Estimates for ideal, clean interfaces

crystal & functional & remark & work of separation [J/m²] \\
\hline
bcc W(100)/hexagonal MoTe2(0001) stack & surrogate r2SCAN+rVV10 & this method failed a lab check: work of separation & 1.79 \\